Crystal & Space group & System & Functional & Remark & Result \\
\hline
Pd3AuB & Pm-3m & - & ML-DFT (r2SCAN) & - & unscreened plasma frequency 4.2 eV \\
orthorhombic SrO2 (strontium oxide) & Pnma & interstitial H & ML-r2SCAN with HSE06 band edges & further charges may be stable & acceptor ionization energy (0/−) 1.3 eV \\
tetragonal MgMn2Cd2Se5 (magnesium manganese cadmium selenide) & I-4m2 & (Cd_Mg + Mg_Cd) defect complex, charge: 0 & ML-r2SCAN+rVV10 & - & formation energy of a pair of neighbouring anti-site defects 0.0 eV \\
cubic intermetallic Ti6Re5Ir & Pm-3 & - & ML-DFT (r2SCAN) & - & room-temperature resistivity 12 μΩ cm \\
Sr(001) coating on B-terminated CuAl2-structured W2B(001) & - & - & ML-r2SCAN+rVV10 & this method failed a lab check & work of separation (WoS) 2.0 J m⁻² \\
PtMnAu & Imm2 & - & ML-DFT (r2SCAN) & - & ΔH_f -0.4 eV atom⁻¹ \\
tetragonal YNiO2Br & I4mm & - & ML-DD-r2SCANH with spin-orbit coupling & - & estimated band-gap energy 4.4 eV \\
monoclinic HgRuF6 (mercury ruthenium fluoride) & C2 & - & ML-DFT (r2SCAN) & without LO-TO splitting & highest-frequency Γ mode without LO–TO splitting 616 cm-1 \\
crystalline VCo on amorphous HfSiO4 & - & - & ML-DFT (r2SCAN) & a learned potential made the glass & unrelaxed work of separation 2.2 J m⁻² \\
monoclinic SnBPbF7 & C2/m & - & ML-hybrid DFT (HSE06) & - & estimated band-gap energy 5.6 eV \\
hexagonal intermetallic K4Pt3Bi2 & P-62m & - & ML-DFT (r2SCAN) & - & rigidity modulus 13 GPa \\
Na(110)/CdTe(110) & - & - & ML-r2SCAN+rVV10 & this method failed a lab check & work of interfacial separation 0.9 J m⁻² \\
a-B0.6Hf0.4O1.7/Si interface & - & - & ML-r2SCAN with hybrid band edges & a learned potential made the glass; this method failed a lab check & conduction-band offset ΔE_c (B0.6Hf0.4O1.7 relative to Si) 2.1 eV \\
In3NbO7 & P-1 & (010) surface, from the bulk band edges & ML-hybrid DFT (HSE06) & - & VBM depth below vacuum 7.6 eV \\
non-crystalline La0.8Al0.2O0.488N0.674 & - & - & ML-DFT (r2SCAN) & a learned potential made the glass & static relative permittivity ε_r 28 \\
monoclinic intermetallic SrMg3Pd & P21/m & - & ML-DFT (r2SCAN) & - & rigidity modulus 16 GPa \\
rhombohedral Sr2PbHfO6 (strontium lead hafnium oxide) & R-3c & temp. 300 K & ML-DFT (r2SCAN) & - & k_L (no isotope scattering) 2.7 W/(m K) \\
Pd3PtGe4 & Pm & - & ML-DFT (r2SCAN) & - & unscreened plasma frequency 4.7 eV \\
tetragonal Li2Ta2OSeF8 & P4/n & temp. 300 K & ML-DFT (r2SCAN) & - & k_L (no isotope scattering) 1.9 W/(m K) \\
monoclinic intermetallic Fe2TaAl & Cm & - & ML-DFT (r2SCAN) & - & rigidity modulus 100 GPa \\
orthorhombic LuCl3 (lutetium chloride) & Cmcm & (021) surface plane, from the bulk band edges & ML-hybrid DFT (HSE06) & - & VBM depth below vacuum 8.7 eV \\
triclinic Ti2V18Ga13Co2Ir3 & P1 & - & ML-DFT (r2SCAN) & - & unscreened plasma frequency 1.5 eV \\
orthorhombic Na2SrZnAs2 (sodium strontium zinc arsenide) & Pmc21 & temp. 300 K & ML-r2SCAN+rVV10 & - & k_L (no isotope scattering) 1.6 W/(m K) \\
P6/mmm CoSn(0001) on P2/c NiWO4(010) & - & - & ML-r2SCAN+rVV10 with HSE06 band edges & this method failed a lab check & E_c − E_F at the interface 0.8 eV \\